Within ML-r2SCAN+rVV10, SnBiLiTe3 (P3m1, trigonal) is found to have a hole effective mass of 0.47 m0.
Within ML-r2SCAN, NiVPa2O8F2 (P21/c, monoclinic) is found to have a hole effective mass of 2.16 m0.
Within ML-r2SCAN, magnesium diselenite (Pbcn, orthorhombic) is found to have a hole effective mass of 1.29 m0.
ThPbCs2Se4 (P2/m, monoclinic) was studied in ML-r2SCAN+rVV10, where its hole effective mass equals 0.66 m0.